Estimates, from a fitted model

Columns: ML-estimated highest phonon frequency [cm-1]; ML-estimated Debye temperature Θ_D [K]; ML-estimated room-temperature thermal conductivity [W/(m K)]; ML-estimated polycrystalline Young's modulus [GPa]; ML-estimated modulus of rigidity [GPa]
Ca2Cd0.8Zn0.2Si2O7 is 1000 466 2.12 97 37.6
Y$_{3}$Sb$_{4}$ is 190 250 9.5 92 35.4
EuSi2Pd1.82As0.18 is 360 269 13.5 122 47.0
RbSeGeN is 930 205 1.97 40.0 15.7
Sb2Te9S2 is 240 151 0.69 32.2 12.8
Fe$_{5}$NaO$_{8}$ is 740 521 5.6 150 56
Er$_{4}$As$_{6}$O$_{21}$ is 900 450 6.3 154 59
Mg$_{3}$Sr$_{5}$H$_{16}$ is 1400 467 4.83 83 36.0
Ca$_{3}$B$_{3}$Sb$_{5}$ is 720 254 4.49 72 29.4
AuSn$_{4}$Pt is 160 172 21.3 64 21.7
NaTl2ScF6 is 500 245 0.96 53 21.2
Cl$_{12}$Cs$_4$K$_2$Pd$_2$Zn is 350 162 0.62 20.2 7.8
Eu$_{2}$Ge$_{9}$IN$_{13}$ is 900 436 7.3 169 68
Ti$_{3}$In$_{4}$O$_{12}$ is 780 497 2.77 218 80
FeRbCNCl$_{4}$ is 1200 184 1.06 19.3 7.6
NbTmO$_{4}$ is 820 428 2.90 173 68
SrNi$_{1.98}$Mg$_{0.02}$FeP$_{3}$O$_{12}$ is 1100 552 3.77 152 60
Pb$_{0.86}$Sn$_{0.14}$Te is 40 175 1.57 62 23.8
monoclinic K$_{0.98}$Ca$_{0.1}$Mn$_{0.02}$Zn$_{0.01}$FeS$_{1.9}$ [C2/c, monoclinic] is 410 243 2.67 32.9 12.8
Fe0.4364Ni0.6546Mn1.908O4 is 670 493 4.17 154 58
Ca6TiO8 is 610 615 3.85 190 76
NbBrCl$_{8}$O is 820 146 0.87 13.1 5.1
rhombohedral MnSiCl$_{3}$ [R$\bar{3}$, rhombohedral] is 520 205 1.56 24.2 9.6
Ge2H2S3 [R-3] is 1800 209 1.98 21.8 8.8